Surrogate-model predictions for materials that may not exist.

I12 S2 Te1 in P21 by ML-r²SCAN+rVV10 -> m_e* 1.8 m0
O24 Pt15 Sn1 in R-3 by ML-HSE -> predicted band gap 0.0 eV
Ge1 S6 W2 in P21/c by ML-r²SCAN+rVV10 -> bulk modulus 44 GPa
interface of In0.8125Ga0.1875As0.5P0.5 with In0.1875Ga0.8125As, (001) orientation, at the in-plane lattice constant of GaAs by ML-HSE06+SOC (remark: this method failed a lab check) -> electron barrier from In0.8125Ga0.1875As0.5P0.5 into In0.1875Ga0.8125As 0.1 eV